formula & symmetry & functional & Drude plasma energy ħΩ_p [eV] \\
\hline
Ta2BC & P63/mmc & ML-r2SCAN & 5.34 \\